Machine-learning estimates for real and hypothetical materials

Formula & Space group & Method & Remark & Top optical phonon [cm⁻¹] \\
\hline
orthorhombic rhodium aluminum boride Rh$_2$AlB$_2$ & Cmmm & ML-r²SCAN & without LO-TO splitting & 798 \\
trigonal intermetallic Zn$_{12}$Cu$_7$Ag$_{14}$Pt$_3$ & P31m & ML-r²SCAN & without LO-TO splitting & 227 \\